Surrogate-model predictions

film of vanadium(110) on Sc-ended scandium diboride (0001) (aluminium diboride type); ML-r2SCAN+rVV10 (remark: this method has passed no lab check, and failed one on pairs that react); separation work: 3.6 J/m²
P63/m Sr3GaN3(0001) on P21/m PbTi3O7(101); ML-r2SCAN+rVV10; ideal work of separation (W_sep): 1.44 J/m²
film of ErMg(110) (Pm-3m) on iridium oxide (101) (P42/mnm); ML-r2SCAN+rVV10; ideal work of separation (W_sep): 5.27 J/m²
film of calcium(111) on Zr-ended zirconium tin carbide (0001) (211 MAX type); ML-r2SCAN+rVV10 (remark: this method has passed no lab check, and failed one on pairs that react); separation work: 2.02 J/m²
P42/mnm CrO2(110) on P-3m1 SrMg2N2(0001); ML-r2SCAN+rVV10 (remark: this method failed a lab check: work of separation); ideal work of separation (W_sep): 1.98 J/m²
film of zirconium trisulfide (001) (P21/m) on InGaAs2(100) (P-4m2) [zincblende (110)]; ML-r2SCAN+rVV10; ideal work of separation (W_sep): 0.26 J/m²
film of LuPd(100) (Pm-3m) on lead selenide (110) (Fm-3m); ML-r2SCAN+rVV10 (remark: this method failed a lab check: work of separation); ideal work of separation (W_sep): 2.17 J/m²
Fm-3m Au(110) on Pm-3m Sr3BiN(110); ML-r2SCAN+rVV10 (remark: this method failed a lab check: work of separation); ideal work of separation (W_sep): 1.82 J/m²
I4/mmm TaNi2(110) on Fm-3m La(100); ML-r2SCAN+rVV10; ideal work of separation (W_sep): 3.08 J/m²
RuAl(110) on NbC(001) (rock salt structure); ML-r2SCAN+rVV10 (remark: this method has passed no lab check, and failed one on pairs that react); separation work: 2.98 J/m²
film of YCu5(11-21) (P6/mmm) on beryllium oxide (11-20) (P63mc); ML-r2SCAN+rVV10 (remark: this method failed a lab check: work of separation); ideal work of separation (W_sep): 1 J/m²
film of Co2MnGe(100) (Fm-3m) on Ba3Nb2O8(01-12) (R-3m); ML-r2SCAN+rVV10 (remark: this method failed a lab check: work of separation); ideal work of separation (W_sep): 1.01 J/m²
film of CaAgAs(10-10) (P-62m) on lithium arsenide (0001) (P63/mmc); ML-r2SCAN+rVV10; ideal work of separation (W_sep): 1.25 J/m²
film of YbPd(111) (Pm-3m) on Pd3Sn(111) (Pm-3m); ML-r2SCAN+rVV10; ideal work of separation (W_sep): 2.65 J/m²
Fm-3m Pb(100) on P21/c Bi2O3(10-1); ML-r2SCAN+rVV10 (remark: this method failed a lab check: work of separation); ideal work of separation (W_sep): 0.38 J/m²
Sc(0001) on CaTiO3(100) (orthorhombic perovskite structure); ML-r2SCAN+rVV10 (remark: this method failed a lab check: a work of adhesion's change between two substrates); separation work: 2.67 J/m²
film of tantalum nitride (10-10) (P-6m2) on rhenium(10-11) (P63/mmc); ML-r2SCAN+rVV10; ideal work of separation (W_sep): 3.4 J/m²
film of barium metaplumbate (001) (Imma) on indium arsenide (100) (F-43m); ML-r2SCAN+rVV10; ideal work of separation (W_sep): 1.51 J/m²
film of nickel(100) (Fm-3m) on potassium chloride (100) (Fm-3m); ML-r2SCAN+rVV10 (remark: this method failed a lab check: work of separation); ideal work of separation (W_sep): 0.44 J/m²
film of ZrMo2(110) (Fd-3m) on lanthanum hafnate (110) (Fd-3m); ML-r2SCAN+rVV10 (remark: this method failed a lab check: work of separation); ideal work of separation (W_sep): 1.45 J/m²
film of platinum(001) on ditungsten carbide (101) (ζ-Fe2N type); ML-r2SCAN+rVV10 (remark: this method has passed no lab check, and failed one on pairs that react); separation work: 4.91 J/m²
Pm-3m BaZrO3(110) on R3m BaTiO3(11-20); ML-r2SCAN+rVV10; ideal work of separation (W_sep): 3 J/m²
Fm-3m Ag(111) on Pm-3m Sr3SnO(110); ML-r2SCAN+rVV10; ideal work of separation (W_sep): 0.98 J/m²
film of Ti2AlC(0001) (P63/mmc) on YCu5(11-21) (P6/mmm); ML-r2SCAN+rVV10; ideal work of separation (W_sep): 3.57 J/m²
film of PtSn(10-11) (P63/mmc) on YPd3(110) (Pm-3m); ML-r2SCAN+rVV10; ideal work of separation (W_sep): 3.04 J/m²
film of TaNi2(110) (I4/mmm) on platinum diselenide (0001) (P-3m1); ML-r2SCAN+rVV10; ideal work of separation (W_sep): 1.77 J/m²
I41/amd WB(112) on Fm-3m BaO(100); ML-r2SCAN+rVV10 (remark: this method failed a lab check: work of separation); ideal work of separation (W_sep): 1.35 J/m²
film of technetium(10-10) (P63/mmc) on rubidium hexachloroplatinate (110) (Fm-3m); ML-r2SCAN+rVV10 (remark: this method failed a lab check: work of separation); ideal work of separation (W_sep): 1.1 J/m²
film of tantalum(111) (Im-3m) on thallium(0001) (P63/mmc); ML-r2SCAN+rVV10; ideal work of separation (W_sep): 2.28 J/m²
film of manganese arsenide (10-10) (P63/mmc) on chromium aluminum carbide (0001) (P63/mmc); ML-r2SCAN+rVV10; ideal work of separation (W_sep): 3.18 J/m²
film of Mo3B2(100) (P4/mbm) on trititanium aluminide (10-10) (P63/mmc); ML-r2SCAN+rVV10; ideal work of separation (W_sep): 4.85 J/m²
film of Ba3TiS5(001) (I4/mcm) on indium arsenide (100) (F-43m); ML-r2SCAN+rVV10; ideal work of separation (W_sep): 0.92 J/m²